Values estimated by a neural network for real and hypothetical materials

| compound | symmetry | theory | bulk over shear modulus |
|---|---|---|---|
| Mg$_{6}$Ni | Cmcm | ML-r²SCAN | 1.7 |
| CrMoAsO | Pmc21 | ML-r²SCAN | 2.2 |
| ZnCo$_{7}$Pt | Imm2 | ML-r²SCAN | 2.7 |
| La$_{3}$V$_{16}$Zn$_{2}$ | Immm | ML-r²SCAN | 2.5 |
| H$_{3}$C$_{3}$NO$_{2}$F | Pmc2$_{1}$ | ML-r²SCAN | 2.1 |
| HfCuTa | P6$_{3}$mc | ML-r²SCAN | 2.4 |
| SrRu$_{2}$Te$_{5}$ | Pca2$_{1}$ | ML-r²SCAN | 2.0 |
| SrZn$_{2}$Rh$_{3}$ | P$\bar{3}$m1 | ML-r²SCAN | 2.7 |
| Hf$_{4}$V$_{2}$O$_{13}$ | Ima2 | ML-r²SCAN+U | 2.6 |
| LaTiVO$_{6}$ | P3 | ML-r²SCAN | 2.6 |
| Gd5RuAg4 | P4/mmm | ML-r²SCAN | 2.6 |
| BaNi$_{2}$P$_{2}$ | I4/mmm | ML-r²SCAN | 2.0 |
| Th$_{21}$TiCu$_{6}$Ni$_{9}$Sn | P4$_{2}$/nnm | ML-r²SCAN | 3.0 |
| La3CoCu2 | P4/mmm | ML-r²SCAN | 2.7 |
| SrBFe$_{4}$O$_{7}$ | P2$_{1}$ | ML-r²SCAN+U | 3.1 |
| CaWF5 | P21/c | ML-r²SCAN+U | 2.3 |